README: all listed values are machine-learned estimates of what the stated method would give and should not be cited as calculations or measurements. Some random noise has been added.

Turning to an extra gold atom between lattice sites added to a vacancy whose nearest neighbours include one N in diamond cubic Si (Fd-3m), the surrogate HSE06 capture energy (drop in energy on adding one neutral interstitial to the neutral cluster) amounts to 4.9 eV.
In the surrogate HSE06 description of a substitutional magnesium atom paired with a substitutional boron atom in Ge (germanium), the pair binding energy for neutral pair from neutral constituents (isolated defects minus complex) is 0.8 eV.
[surrogate HSE06] The complex binding energy (neutral defects, positive if bound) for Cr_{Ge}-B_{Ge} in diamond-cubic Ge is about 0.27 eV.
In the case of the complex formed by substitutional Cu and substitutional Pt (CuSi–PtSi) in Si, the complex binding energy (neutral pair from neutral constituents, energy released on pairing) from surrogate HSE06 is 0.9 eV.
With surrogate HSE06, the binding energy (positive if they attract) (between neutral defects) for Ni on Ge's site next to Re on Ge's site in diamond-cubic Ge (Fd-3m) is 1.2 eV.
Surrogate HSE06 puts the complex binding energy for neutral pair from neutral constituents (positive means attraction) for Mn on Si's site next to S on Si's site in diamond cubic Si (Fd-3m) at 2.5 eV.
For the binding energy for neutral defects (energy released on pairing) of an Al-on-Si substitution neighboring a Li-on-Si substitution in zinc-blende SiGe (F-43m, no. 216, atomically ordered alloy), surrogate HSE06 yields 0.9 eV.
Entry for the vacancy-centred BNV cluster in Si-I (remark: all defects neutral): surrogate HSE06 cumulative binding energy = 3.3 eV.
Note on a pair made of a silver-on-silicon substitution and an interstitial aluminum atom in zinc blende Si₀.₅Ge₀.₅ (an ordered alloy): pairing energy (energy released on pairing) for neutral pair from neutral constituents with surrogate HSE06 is 3.15 eV.
